Neural-network predictions for materials that may not exist.

With ML-r2SCAN, we obtain for In₂GaAu₇Sb₂ (space group I4/mmm) a predicted band gap of 0.00 eV.